Surrogate-model predictions

ML-r²SCAN+rVV10 run on cubic LuS(100)/hexagonal HfB2(11-20) stack finished: W_sep = 2.58 J m⁻²
ML-r²SCAN+rVV10 run on rhombohedral Zr3O(0001)/orthorhombic Si2N2O(100) stack (remark: this method failed a lab check: work of separation) finished: W_sep = 4.02 J m⁻²
ML-r²SCAN+rVV10 run on rhombohedral LaCuO3(11-20)/fluorite CaF2(110) stack (remark: this method failed a lab check: work of separation) finished: W_sep = 0.86 J m⁻²
ML-r²SCAN+rVV10 run on Ta(110) on KCl(001) (rock salt structure) (remark: this method failed a lab check: a work of adhesion's change between two substrates) finished: W_sep = 0.41 J m⁻²
ML-r²SCAN+rVV10 run on rhombohedral NaInSe2(11-20)/tetragonal AgInS2(110) stack finished: W_sep = 0.86 J m⁻²
ML-r²SCAN+rVV10 run on cubic Rb2S(111)/orthorhombic Si2N2O(110) stack finished: W_sep = 1.2 J m⁻²
ML-r²SCAN+rVV10 run on tetragonal Sr2Nb5O9(001)/orthorhombic CaH2(001) stack (remark: this method failed a lab check: work of separation) finished: W_sep = 1.24 J m⁻²
ML-r²SCAN+rVV10 run on tetragonal FeNi(100)/orthorhombic HfSi(210) stack finished: W_sep = 3.36 J m⁻²
ML-r²SCAN+rVV10 run on Pnma PdGe(111) on Pm-3m LaSn3(100) finished: W_sep = 2.14 J m⁻²
ML-r²SCAN+rVV10 run on hexagonal Be(0001)/Pu2C3-type Y2C3(110) stack finished: W_sep = 2.37 J m⁻²
ML-r²SCAN+rVV10 run on Pm-3m NdCd(100) on Fm-3m Co2MnSi(211) finished: W_sep = 3.46 J m⁻²
ML-r²SCAN+rVV10 run on C15 PrMg2(110)/monoclinic Ga2O3(100) stack (remark: this method failed a lab check: work of separation) finished: W_sep = 1.47 J m⁻²
ML-r²SCAN+rVV10 run on L12 CuAu3(110)/cubic CoAl2O4(110) stack (remark: this method failed a lab check: work of separation) finished: W_sep = 1.53 J m⁻²
ML-r²SCAN+rVV10 run on tetragonal CsAuCl3(112)/orthorhombic CsCuO(100) stack finished: W_sep = 0.43 J m⁻²
ML-r²SCAN+rVV10 run on cubic YMg(111)/AuCu3-type TmIn3(110) stack finished: W_sep = 2.34 J m⁻²
ML-r²SCAN+rVV10 run on cubic V3Sb(100)/cubic Ca3SnO(100) stack (remark: this method failed a lab check: work of separation) finished: W_sep = 1.6 J m⁻²